At the ML-r²SCAN with spin–orbit coupling level, TlAcF in R-3m shows a valence spin splitting coefficient α of 0.0000 eV Å.